A fitted model's guesses (not first-principles results).

[ML-r2SCAN and r2SCAN+rVV10] sodium tellurite (Na₂TeO₃) (space group C2/c): optical permittivity ε_opt = 3.05
[ML-DFT (r2SCAN)] BeO₃SrZn (space group Cc): m_h = 2.52 m_e
[ML-r2SCAN+rVV10 with HSE06 band edges] chromium trioxide (CrO₃) (space group Ama2), P dopant on a Cr site (P(Cr)) (remark: further charges may be stable): (0/1−) charge transition level above the VBM = 2.32 eV
[ML-r2SCAN, quasi-harmonic to first order] Be₂CaN₁₇Sc₃W₆ (space group P6₃mc): mean linear thermal expansion coefficient at 300 K from r2SCAN = 4.2 ×10⁻⁶ K⁻¹
[ML-r2SCAN+rVV10] Bi₁₁Pt₃Rh₂SbSr₉Zr (space group P1), neutral missing Zr atom (v(Zr)), Zr-rich: E_f = 2.63 eV
[ML-DFT (r2SCAN)] amorphous Al49Si39La12 oxynitride with 73% N (remark: a learned potential made the glass): static relative permittivity ε_r = 11.9
[ML-r2SCAN+rVV10 with HSE06 band edges] hexagonal CuI(11-20)/cubic ZnTe(100) heterostructure, coincidence cell 2: valence band lineup (CuI measured from ZnTe) = -0.01 eV
[ML-DFT (r2SCAN)] SrCa2WO6 (space group I-42m), at 300 K: monoisotopic lattice thermal conductivity = 2.55 W m⁻¹ K⁻¹